Estimated by a model fitted to DFT

At the ML-r²SCAN+rVV10 level, a Hf2Si(001)/Ti(10-10) junction shows a work of separation of 4.3 J m-2.